Crystal	Space group	Case	Theory	Ionization energy [eV]
ZrLa2Se5 (001)	Pnma, no. 62	-	ML-r²SCAN+rVV10	5.86
Ba2As2O5	P21/c	(010) surface	ML-DFT (r2SCAN)	4.60
LaFeSc2O6	Pmc21	(010) surface	ML-DFT (r2SCAN)	5.41
AgGa3SeS3 (110)	I-42d, no. 122	-	ML-r²SCAN+rVV10	6.00
Ac2AsH2I (10-11)	P-3m1, no. 164	-	ML-DFT (r2SCAN)	4.42
RbTlGe2Au2S6 (010)	Fdd2, no. 43	-	ML-r²SCAN+rVV10	5.34
Tl2BiScS4	P2/m	(115) surface	ML-DFT (r2SCAN)	4.85
BiMg2O6Nb (130)	Cmcm, no. 63	-	ML-DFT (r2SCAN)	5.96